CuIrS2 (001) (space group P2/m), from the bulk band edges; ML-DFT-HSE06; ionization potential (IP): 5.4 eV